Machine-learning estimates, not calculations

formula & method & remark & interfacial work of separation [J/m²] \\
\hline
TiN(001) deposited on Sc₂Si₂O₇(110) & surrogate r²SCAN+rVV10 & this method failed a lab check: a work of adhesion's change between two substrates & 0.94 \\
P-3m1 Ni2In3(0001) on P63mc ZnS(0001)B & surrogate r²SCAN+rVV10 & this method failed a lab check: work of separation & 0.74 \\
film of Ge₂As₂Te₅(0001) [P3̄m1] on YVO₄(100) [I4₁/amd] & surrogate r²SCAN+rVV10 & - & 0.34 \\
film of Al₅C₃N(0001) [P6₃/mmc] on PbS(100) [Fm3̄m] & surrogate r²SCAN+rVV10 & - & 0.67 \\
film of ZnSb₂O₆(101) [P4₂/mnm] on Ba₂In₂O₅(100) [Ima2] & surrogate r²SCAN+rVV10 & - & 2.24 \\
Fm-3m Al(100) on Pm-3m BaSnO3(110) & surrogate r²SCAN+rVV10 & this method failed a lab check: work of separation & 2.07 \\
film of NiGe(011) [Pnma] on TmAu(111) [Pm3̄m] & surrogate r²SCAN+rVV10 & - & 2.79 \\
film of TiW(111) [Fd3̄m] [bcc (111)] on YOF(0001) [R3̄m] & surrogate r²SCAN+rVV10 & this method failed a lab check: work of separation & 1.19 \\
R-3c Ni3C(01-12) on Pm-3m MgPd(111) & surrogate r²SCAN+rVV10 & - & 3.14 \\
Ca(001) on Ru-ended RuSi(111) (caesium chloride structure) & surrogate r²SCAN+rVV10 & this method has passed no lab check, and failed one on pairs that react & 2.76 \\
film of Ta₃N₅(110) [Cmcm] on SrCu₂O₂(100) [I4₁/amd] & surrogate r²SCAN+rVV10 & - & 1.53 \\
film of SnO₂(110) [P4₂/mnm] on ZrCoBi(110) [F4̄3m] & surrogate r²SCAN+rVV10 & - & 1.98 \\